All results below come from a machine-learned surrogate that estimates what the named method would give; none is a calculation or measurement. Some random noise has been added.

The estimated HSE06 number for the binding energy (energy released when two neutral defects form a neutral pair) of germanium with substitutional Cr sitting right next to one Zn atom in an interstitial position is about 1.9 eV.
What does estimated r2SCAN give for the relaxed adhesion energy (work per area to split the interface, minimized over which surface keeps the impurity) of the Pt(001)/LiTaO3(10-10) (lithium niobate structure) interface after the addition of 1/2 ML of F (remark: not checked against measurements)? about 0.9 J/m2.
At the estimated HSE06 level, the neutral-pair binding energy for SiGe with H at a site normally held by Si sitting right next to an interstitial N atom is about 2.1 eV.
For the neutral-pair binding energy for the Zn interstitial and Ru at an interstitial site on neighbouring sites in zinc-blende AlAs, the estimated HSE06 value is 0.82 eV.
In estimated r2SCAN+rVV10, the film-substrate work of separation (including relaxation, with the impurity remaining on the surface where it is more stable) associated with the Pt(111)-on-rutile-type IrO2(110) interface carrying H at an areal density of 8.8 nm^-2 (remark: this method has passed no lab check, and failed one on pairs that react) is about 1.0 J/m2.
Q: What is the estimated HSE06 binding energy (separated minus paired, all defects neutral) for Zn on the Mo sublattice and a single Zn atom replacing Mo on neighbouring sites in MoS2 (P63/mmc)? A: 0.3 eV.
The dopant segregation energy (best interface site relative to the semiconductor interior, negative if the interface is preferred) for an extra Mn atom between lattice sites at the interface of PdGe on Si(001) (remark: an idealized interface), according to estimated r2SCAN, is -1.80 eV.
Based on estimated r2SCAN, the segregation energy (final minus initial energy as the dopant leaves the semiconductor interior for the best interface site) for Mg occupying one Si site at the interface of Si3Ge(001) with an overlayer of amorphous HfO2 (remark: an idealized interface; a learned potential made the glass) is estimated at -1.3 eV.
We consider the Tl(0001)-on-Ti-ended 211 MAX-type Ti2AlN(0001) interface carrying 8.1 N atoms per square nanometre (remark: not checked against measurements), for which the estimated r2SCAN separation energy per unit area (after relaxation, impurity kept on the side that minimizes the energy) is about 0.8 J/m2.
